# Approximate values from a learned model for possibly hypothetical materials (not first-principles results)

At the ML-r2SCAN level, Ta₆Cu₂PtSe₃S₂ in Amm2 shows an elastic stiffness constant C33 of 173 GPa.

According to ML-r2SCAN, Y₂VCu₃ in Cm has an elastic stiffness constant C33 of 125 GPa.

According to ML-r2SCAN, Lu₄GeAs₂Se in P2/m has an elastic stiffness constant C33 of 144 GPa.

At the ML-r2SCAN level, CrCu6Mo2 in C2/m shows an elastic stiffness constant C33 of 271 GPa.

At the ML-r2SCAN level, ZrNi2Ge2 in I4/mmm shows an elastic stiffness constant C33 of 249 GPa.

According to ML-r2SCAN, Sr2Ag3Zn6 in P-62m has an elastic stiffness constant C33 of 78 GPa.

According to ML-r²SCAN+U, SrCr(AsO₄)₂ in C2/m has an elastic stiffness constant C33 of 124 GPa.

According to ML-r2SCAN, K₁₄Rb₂WS₇O₃₂ in P-1 has an elastic stiffness constant C33 of 54 GPa.

According to ML-r²SCAN+rVV10, C₁₄H₁₆MnN₂O₆ in P2₁/c has an elastic stiffness constant C33 of 38 GPa.

According to ML-r2SCAN, PdPt₂Au₄ in C2/m has an elastic stiffness constant C33 of 247 GPa.

At the ML-r²SCAN+U level, SrFeZn2O7 in Cc shows an elastic stiffness constant C33 of 112 GPa.

According to ML-r²SCAN+rVV10, MgGa2Se2S2 in R-3m has an elastic stiffness constant C33 of 49 GPa.

At the ML-r2SCAN level, Ra₃Ca₃Sn₂O₈ in P2₁/m shows an elastic stiffness constant C33 of 121 GPa.

At the ML-r2SCAN level, MnCuSb₂Pd₈ in I4/mmm shows an elastic stiffness constant C33 of 187 GPa.

According to ML-r2SCAN, Ba3Y2Cu2PtO10 in C2/m has an elastic stiffness constant C33 of 202 GPa.

At the ML-r2SCAN level, ScNi4In2Al in Cmmm shows an elastic stiffness constant C33 of 187 GPa.

At the ML-r2SCAN level, Gd13Mg4Nb3O31 in C2/c shows an elastic stiffness constant C33 of 240 GPa.

At the ML-r2SCAN level, Al₄Ga₃Co₃Ge₆ in P-1 shows an elastic stiffness constant C33 of 189 GPa.

At the ML-r2SCAN level, BaY2TiO6 in P63/mcm shows an elastic stiffness constant C33 of 183 GPa.

At the ML-r2SCAN level, CaRh₆Sn₃Si in P-6m2 shows an elastic stiffness constant C33 of 223 GPa.

According to ML-r2SCAN, TaRhPt₂ in C2/m has an elastic stiffness constant C33 of 436 GPa.

According to ML-r2SCAN, TbPdAs in Pnma has an elastic stiffness constant C33 of 197 GPa.

According to ML-r2SCAN, BaMg₃O₄ in P-62c has an elastic stiffness constant C33 of 228 GPa.

At the ML-r²SCAN+rVV10 and r²SCAN level, Ag₂Al₂Te₃S in C2 shows an elastic stiffness constant C33 of 72 GPa.